Neural-network predictions for possibly hypothetical materials.

Zr4Ni2N (R3) | ML-r2SCAN | incompressibility 153 GPa
Cu2ZrBr6 (R-3) | ML-r²SCAN+rVV10 | incompressibility 19.4 GPa
Ti6SnN3 (Pbcn, No. 60) | ML-r2SCAN | incompressibility 185 GPa
CsGa11Sb12 (C2, No. 5) | ML-r²SCAN+rVV10 | incompressibility 45.8 GPa